Task: estimate the ML-r²SCAN+rVV10 result for Cd2Ba4K6Cs3F21 (P-1, No. 2).
Answer: average electron effective mass 0.6 m₀

Task: estimate the ML-r²SCAN+rVV10 result for Hf3SrBa3O12 (C2/m, No. 12).
Answer: average electron effective mass 0.9 m₀

Task: estimate the ML-r²SCAN+U result for CrPbCsF6 (Imma, No. 74).
Answer: average electron effective mass 2.0 m₀

Q: What does ML-HSE06 with spin-orbit coupling where it matters, over all directions give for Rh3Ir3Mg3Se8S4 (Imma, No. 74) (carriers: electrons)?
A: The average electron effective mass is 0.5 m₀.

Task: estimate the ML-r2SCAN meta-GGA result for Nd2SiO4CN2 (P-1, No. 2).
Answer: average electron effective mass 2.1 m₀

Q: What does ML-r2SCAN meta-GGA give for ScNiCsF6 (Imma, No. 74)?
A: The average electron effective mass is 6 m₀.

Q: What does ML-r2SCAN meta-GGA give for ZnMg30CaO32 (P4/mmm, No. 123)?
A: The average electron effective mass is 0.4 m₀.

Q: What does ML-r²SCAN, without spin-orbit coupling, over all directions give for C32H34 (P-1, No. 2)?
A: The average electron effective mass is 4 m₀.

Task: estimate the ML-r²SCAN+rVV10 result for K2Ge2HBrF4 (P21/m, No. 11).
Answer: average electron effective mass 1.0 m₀

Q: What does ML-r2SCAN meta-GGA give for PaInRa2O6 (P-3m1, No. 164)?
A: The average electron effective mass is 11 m₀.

Task: estimate the ML-r²SCAN+rVV10 result for SrPSe3 (P4/m).
Answer: average electron effective mass 0.8 m₀

Q: What does ML-r2SCAN meta-GGA give for OsBeTeO6 (P42nm, No. 102)?
A: The average electron effective mass is 3 m₀.

Task: estimate the ML-r2SCAN meta-GGA result for AgGeF3 (R3m).
Answer: average electron effective mass 0.8 m₀

Task: estimate the ML-r2SCAN meta-GGA result for C2Cl4F2 (P21/c).
Answer: average electron effective mass 4 m₀

Q: What does ML-r²SCAN+rVV10 give for ScK3Br6 (P21/c, No. 14)?
A: The average electron effective mass is 16 m₀.

Q: What does ML-r²SCAN+rVV10 give for TlI3 (C2/m, No. 12)?
A: The average electron effective mass is 0.6 m₀.